Machine-learning estimates, not calculations

Calculations on a cubic SrMg (100)/orthorhombic V$_3$B$_4$ (110) junction with ML-predicted r2SCAN+rVV10 yield a work of separation of 2.46 J/m². With ML-predicted r2SCAN+rVV10, we obtain for a tetragonal Nb$_5$Se$_4$ (110)/cubic ZrO$_2$ (110) junction (remark: this method failed a lab check: work of separation) a work of separation of 1.12 J/m². With ML-predicted r2SCAN+rVV10, we obtain for a fcc Pd (111)/hexagonal SrCuAs (10-10) junction (remark: this method failed a lab check: work of separation) a work of separation of 1.91 J/m². Calculations on P21/m Ta2Se3(10-1) on P42/mcm AgTaF6(001) with ML-predicted r2SCAN+rVV10 (remark: this method failed a lab check: work of separation) yield a work of separation of 0.42 J/m². Calculations on P4/mmm NbIr(101) on P42/mnm MgF2(101) with ML-predicted r2SCAN+rVV10 (remark: this method failed a lab check: work of separation) yield a work of separation of 1.66 J/m². With ML-predicted r2SCAN+rVV10, we obtain for an orthorhombic HfSi$_2$ (021)/cubic ScPd$_3$ (110) junction a work of separation of 3.83 J/m². With ML-predicted r2SCAN+rVV10, we obtain for a rhombohedral B$_6$P (01-12)/monoclinic HfZrO$_4$ (102) [ferroelectric hafnia (210)] junction a work of separation of 2.17 J/m². With ML-predicted r2SCAN+rVV10, we obtain for Fm-3m TbAs(100) on Pnma PdSi(101) a work of separation of 1.5 J/m². Calculations on a cubic TmMg (110)/hexagonal BaAg$_5$ (10-10) junction with ML-predicted r2SCAN+rVV10 yield a work of separation of 2.08 J/m². Calculations on a C15 MgCu$_2$ (110)/rhombohedral AlF$_3$ (11-20) junction with ML-predicted r2SCAN+rVV10 (remark: this method failed a lab check: work of separation) yield a work of separation of 0.8 J/m². Calculations on a cubic Pd$_{13}$Te$_3$ (111)/trigonal Sb$_2$Te (0001) junction with ML-predicted r2SCAN+rVV10 yield a work of separation of 1.99 J/m². Calculations on an ε-ZnO$_2$H$_2$ (001)/tetragonal AgTaF$_6$ (001) junction with ML-predicted r2SCAN+rVV10 yield a work of separation of 0.7 J/m².